These calculated values have been blurred a little, so none is exact

Within approximate HSE06, the fluorine–antimony complex (F_i–Sb_Si) in Si is found to have a pairing energy (positive means attraction) for Fermi level at the valence band maximum of -0.41 eV. The calcium–carbon complex (Ca_Ga–C_O) in β-Ga2O3 [C2/m] was studied in approximate HSE06, where its pairing energy (positive means attraction) for C_O′ + Ca_Ga′ → (C_O-Ca_Ga)′′ equals -1.01 eV. Within approximate HSE06, the tin–fluorine complex (Sn_Hf–F_O) in monoclinic HfO2 [P2_1/c] is found to have a pairing energy (positive means attraction) for F_O• + Sn_Hf′′ → (F_O-Sn_Hf)′ of 1.57 eV. The fluorine–sulfur complex (F_i–S_N) in GaN was studied in approximate HSE06 (remark: the host may rearrange around S_N–F_i(+2); F_i can rearrange into a lower defect), where its pairing energy (positive means attraction) for S_N• + F_i• → (S_N-F_i)•• equals 0.1 eV.